All values below are estimates from a machine-learned model of what the named method would give, not calculations or measurements. Some random noise has been added.

Q: What is the ML-estimated r2SCAN+rVV10 relaxed interfacial work of separation for a layer of Cu (111) on a substrate of La2SiO5 (100) with 2.9 B atoms per square nanometre sandwiched between them (remark: this method failed a lab check: a work of adhesion's change between two substrates)? A: about 1.2 J/m2.
For the relaxed film-substrate work of separation of Ir (111) deposited over Ti at a coverage of 0.22 ML on B-terminated TiB2 (0001) (remark: this method has passed no lab check, and failed one on pairs that react), ML-estimated r2SCAN+rVV10 yields 4.18 J/m2.
The ML-estimated r2SCAN+rVV10 data give the separation energy per unit area (after relaxation, impurity kept on the side that minimizes the energy) for Ni (111) on RuO2 (100) with 12.6 S atoms per square nanometre between them (remark: this method has passed no lab check, and failed one on pairs that react) as 0.7 J/m2.
For RhSi (001) coated with Au (111), with O at a coverage of 0.87 ML at the boundary (remark: not checked against measurements), the relaxed separation energy per unit area at the ML-estimated r²SCAN level of theory is 0.4 J/m2.
In this work, the relaxed separation work for Be (0001) deposited over 5.2 atoms of B per square nanometre on B-terminated NbB2 (0001) (remark: not checked against measurements) at the ML-estimated r²SCAN level is 1.6 J/m2.
ML-estimated r²SCAN puts the interfacial work of separation for an interface holding 1.29 ML of Cr between In (101) and MgB2 (10-11) (remark: not checked against measurements) at 3.2 J/m2.
We report the ML-estimated r2SCAN+rVV10 work of separation (relaxed separated slabs minus the joined interface, per unit area, with the impurity on its preferred side) for a film of Al (111) on C49-type TiSi2 (010) with Si at 10.4 atoms per nm² at the interface (remark: this method has passed no lab check, and failed one on pairs that react) as about 1.8 J/m2.
For the relaxed work of adhesion for Sn (100)/TiN (001) with 9.0e14 Cl atoms per square centimetre between film and substrate (remark: this method has passed no lab check, and failed one on pairs that react), the ML-estimated r2SCAN+rVV10 value is 0.9 J/m2.
The ML-estimated r2SCAN+rVV10 work of separation for the Y (0001)/YF3 (010) stack with F at 0.20 monolayer coverage between the layers (remark: this method failed a lab check: a work of adhesion's change between two substrates) is 0.8 J/m2.
For the Bi (0001)/B-terminated W2B (001) interface after the addition of 9.7e14 atoms/cm² of Cl (remark: not checked against measurements), we find the ML-estimated r²SCAN relaxed separation work to be 0.03 J/m2.
The ML-estimated r2SCAN+rVV10 number for the relaxed work of separation (impurity left on the energetically preferred surface) of an interface holding 1.20 ML of N between Ce (001) and Zr-terminated ZrB2 (0001) (remark: this method has passed no lab check, and failed one on pairs that react) is about 4.51 J/m2.
The ML-estimated r2SCAN+rVV10 number for the relaxed separation work of a film of NiAl (110) on rock salt-type TaN (110) with 2.4 atoms/nm² of N at the interface (remark: this method has passed no lab check, and failed one on pairs that react) is 2.7 J/m2.
Going by ML-estimated r2SCAN+rVV10, the work of separation (relaxed separated slabs minus the joined interface, per unit area, with the impurity on its preferred side) for a layer of Sb (0001) on a substrate of Ta-terminated Ta2N (0001) with 11.0 atoms of S per square nanometre sandwiched between them (remark: this method has passed no lab check, and failed one on pairs that react) should be 0.4 J/m2.
ML-estimated r²SCAN | TiSi-terminated Ti5Si3 (10-11) covered first with 7.4 atoms of Zr per square nanometre and then with W (110) (remark: not checked against measurements) | relaxed separation work | 3.3 J/m2
